# Learned estimates of DFT results for real and hypothetical materials (not first-principles results)

Calculations on the (213) surface of PbF2 (I4/mmm) with an ML model of the study of adsorption in HSE06+D4 (starting from r²SCAN's structures) yield a H adsorption energy (HSE06+D4) of 1.32 eV.
With ML-r2SCAN, we obtain for Ti2MoSn(001) surface (P4/mmm, no. 123) a r²SCAN adsorption energy of O of -2.73 eV.
With an ML model of the study of adsorption in HSE06 (starting from r²SCAN's structures), we obtain for C6H5N2O6Rb(011) surface (P21/c, no. 14) an OH adsorption energy (HSE06) of 1.70 eV.
Calculations on YAlGa(101) surface (I4mm, no. 107) with ML-RPBE yield a DFT (RPBE) adsorption energy for H* of -0.39 eV.
Calculations on Pb4SiSbS4(11-20) surface (R3m, no. 160) with an ML model of the study of adsorption in HSE06+D4 (starting from r²SCAN+rVV10's structures) yield a HSE06-D4 adsorption energy of CO of -0.40 eV.
Calculations on Sr3Ni2Ga(110) surface (Fd-3m, no. 227) with ML-RPBE yield a DFT (RPBE) adsorption energy for H* of -0.60 eV.
Calculations on the (21-31) surface of Sc7InO12 (R-3) with ML-RPBE yield a DFT (RPBE) adsorption energy for O* of 1.58 eV.
With ML-r2SCAN, we obtain for Ni5Pd3(100) surface (Fd-3m, no. 227) a r²SCAN adsorption energy of F of -0.59 eV.